Mg4CdO5 (P-1) was studied in ML-r²SCAN+U, where its formation energy equals -2.63 eV/atom.

Within ML-r²SCAN+rVV10, CsCdPBr6 (P312) is found to have a hole mass of 14.1 m_e.

Within ML-r2SCAN meta-GGA, BaSeO3 (Pm) is found to have a bulk modulus of 44.5 GPa.

Within ML-r2SCAN meta-GGA, the (111) surface of Pt5GaP (P4/mmm) is found to have an adsorption energy of OH by r2SCAN of -0.36 eV.

Mg(HSO4)2 (Pbcn) was studied in ML-r2SCAN meta-GGA (remark: without LO-TO splitting), where its highest zone-center phonon equals 3319 cm-1.

Within ML-r²SCAN+rVV10 with HSE06 band edges, a Pt3Sn (111) contact to 1L PtTe2 (remark: this method failed a lab check) is found to have an electron barrier of 0.86 eV.

Within ML-r2SCAN meta-GGA, Mg2SnSbP3 (I2_12_12_1) is found to have a mean lattice thermal conductivity with one isotope of each element at 300 K by the Boltzmann equation in r2SCAN of 6.0 W/(m K).

amorphous germanium-tellurium-sulfur (34 at.% Ge, 13 at.% Te and 53 at.% S) was studied in ML-r²SCAN with HSE06's shift (remark: a learned potential made the glass; this method failed a lab check), where its predicted Tauc gap equals 1.47 eV.

Within ML-r²SCAN+rVV10, a CuZn (110) contact to 1L Sb2Te3 is found to have a unrelaxed work of separation of 0.82 J/m².

Within ML-r2SCAN meta-GGA, the (111) surface of Lu2SnTe (I4_1/amd) is found to have a work function of 3.87 eV.

Within ML-r²SCAN with HSE06 band edges, the WGe2/3C-SiC (110) metal-semiconductor junction (remark: this method failed a lab check) is found to have an electron barrier of 0.54 eV.

Within ML-HSE06+SOC, the In0.75Ga0.25As0.875P0.125/ZnMgSe (Zn fraction 0.5) heterojunction (substrate: GaSb(001)) (remark: this method failed a lab check) is found to have a hole barrier from the first layer into the second of 1.10 eV.

Within ML-r2SCAN meta-GGA, Dy2Y6Si3Ge7Pd7 (I4/mmm) is found to have a plasma frequency of 2.49 eV.

La2TiO5 (100) deposited on NbRuSb (110) was studied in ML-r²SCAN+rVV10 (remark: this method failed a lab check), where its work of separation equals 1.88 J/m².

Hf2ZrPd4Sb4 (P21) was studied in ML-r2SCAN meta-GGA (remark: without LO-TO splitting), where its highest zone-center phonon equals 209 cm-1.

Within ML-r²SCAN+rVV10, a dilute Nb solute in Sb (R-3m) is found to have a heat of solution from its element of 1.64 eV.